1. (0001) BaHf₄Pd₈ surface [R3̄m]: ML-r2SCAN+rVV10 surface energy 0.76 J m⁻²
2. (11̄0) CsP₁₅ surface [P1̄], from the bulk band edges: ML-DFT-HSE06 ionisation energy 4.95 eV
3. crystalline W₃YC₄/a-ZrO₂ gate stack: ML-DFT-r2SCAN (remark: a learned potential made the glass) W_sep (unrelaxed) 2.35 J m⁻²
4. (001) ZrMoO₅ surface [P2₁2₁2₁]: ML-r2SCAN+rVV10 surface energy 0.60 J m⁻²
5. glassy Te-Se-Si (28 at.% Se and 13 at.% Si, balance Te): ML-r2SCAN+rVV10 (remark: a learned potential made the glass) energy of formation -0.04 eV per atom
6. glassy Si₃₂.₈Y₂.₂Ca₁.₁O₅₁.₈N₁₂.₁: ML-r2SCAN+rVV10 (remark: a learned potential made the glass) elastic modulus 95 GPa
7. RbMgF₃ [P6₃/mmc], Li replacing Mg (Li_Mg): ML-DD-RSH-CAM (remark: further charges may be stable) (0/1−) charge transition level above the VBM 4.05 eV
8. ordered Hf₀.₅Ti₀.₅Mg₂C₂ [Cmcm]: ML-DFT-r2SCAN electrical resistivity at 300 K 27.7 uOhm cm
9. La₃Np₂NO₁₂ [C2/m]: ML-r2SCANh ΔHf -3.05 eV per atom
10. RaB₂O₄ [Imma]: ML-DFT-r2SCAN electron effective mass 0.50 m0
11. LaInO₃ (010)/Co (0001) interface: ML-r2SCAN+rVV10 with HSE06 band edges n-SBH 1.77 eV
12. amorphous Ti80La20 oxide: ML-r2SCAN+rVV10 (remark: a learned potential made the glass) elastic modulus 112 GPa
13. (101̄) KZn(BH₄)Cl₂ surface [P2₁/m], from the bulk band edges: ML-DFT-HSE06 ionisation energy 8.09 eV
14. two-layer TiGeTe₄: ML-r2SCAN+rVV10 (remark: this method failed a lab check) interlayer separation energy 0.352 J m⁻²
15. MgAu (110)/Ca₃PN (100): ML-r2SCAN+rVV10 with HSE06 band edges (remark: this method failed a lab check) n-SBH 1.23 eV
16. La₆P₂OS₃ [C2/m]: ML-DFT-r2SCAN estimated energy gap 0.00 eV